# Neural-network predictions for real and hypothetical materials

junction between Al0.375Ga0.625As0.5625Sb0.4375 and Cd0.3125Mg0.6875S0.3125Se0.6875, coherently strained to (001)-oriented InP by ML-HSE06 + SOC (remark: this method failed a lab check) => conduction band offset (Cd0.3125Mg0.6875S0.3125Se0.6875 relative to Al0.375Ga0.625As0.5625Sb0.4375) -0.25 eV
junction between In0.375Al0.0625Ga0.5625P and In0.375Ga0.625As, coherently strained to (001)-oriented In0.25Al0.75P by ML-HSE06 + SOC (remark: this method failed a lab check) => conduction band offset (In0.375Ga0.625As relative to In0.375Al0.0625Ga0.5625P) -0.58 eV